Estimated by a model fitted to DFT

Crystal; Method; Remark; W_sep [J m⁻²]
film of Ti2AlC(0001) on MgB2(0001); surrogate r2SCAN+rVV10; -; 8.27
film of FeCo(110) on LaOS(111); surrogate r2SCAN+rVV10; this method failed a lab check: work of separation; 1.35
film of cubic TaN(100) on Tl(10-11); surrogate r2SCAN+rVV10; -; 1.06
film of LuS(100) on InN(11-20); surrogate r2SCAN+rVV10; this method failed a lab check: work of separation; 2.07
film of NdHg(110) on cubic CdSe(110); surrogate r2SCAN+rVV10; this method failed a lab check: work of separation; 1.13
Pm-3m FeRh(110) on P63/mmc Tl(10-10); surrogate r2SCAN+rVV10; -; 1.78
film of Nb3Pt(110) on MoB2(01-12); surrogate r2SCAN+rVV10; -; 5.34
film of LaNi2(110) on BeSe(110); surrogate r2SCAN+rVV10; this method failed a lab check: work of separation; 1.35
Im-3m Li(111) on I-4 Ti3Ge(110); surrogate r2SCAN+rVV10; -; 1.74
film of Ru(0001) on PbS(100); surrogate r2SCAN+rVV10; this method failed a lab check: work of separation; 2.07
film of ScAl3C3(0001) on RbLuS2(0001); surrogate r2SCAN+rVV10; -; 0.22
Cr(110)/TiSi(001) interface; surrogate r2SCAN+rVV10; this method has passed no lab check, and failed one on pairs that react; 3.59